Surrogate-model predictions

- monoclinic ZrO2 (P21/c), La on Zr's site next to Zn on Zr's site: ML-HSE06 complex binding energy (positive means attraction) for La_Zr× + Zn_Zr× ⇌ (La_Zr–Zn_Zr)× 1.44 eV
- rutile GeO2 (P42/mnm), Ag on Ge's site next to Cl on O's site: ML-HSE06 complex binding energy (positive means attraction) for Ag_Ge× + Cl_O• ⇌ (Ag_Ge–Cl_O)• 0.89 eV
- wurtzite ZnO (P63mc), Na on Zn's site next to interstitial Ni: ML-estimated HSE06 complex binding energy (positive means attraction) for EF at the VBM 1.52 eV
- zinc-blende GaAs, Ga-site Mg next to Ga-site Cu: surrogate HSE06 complex binding energy (positive means attraction) for EF at midgap -0.36 eV
- 4H-SiC (P63mc), Cl on C's site next to Co on C's site: estimated HSE06 (remark: shallow levels aren't counted) trap depth Ec − Et (0/-) 0.33 eV
- β-Si3N4, O interstitial defect next to Si-site Nb: surrogate HSE06 (remark: shallow levels aren't counted) trap level Et − Ev (+/-) 1.6 eV
- monoclinic HfO2 (P2_1/c), Cr interstitial defect next to O-site As: ML-HSE06 complex binding energy (positive means attraction) for As_O•• + Cr_i••• ⇌ (As_O–Cr_i)••••• -0.26 eV
- bixbyite In2O3, O-site N next to In-site Mn: ML-HSE06 complex binding energy (positive means attraction) for Mn_In× + N_O× ⇌ (Mn_In–N_O)× 0.48 eV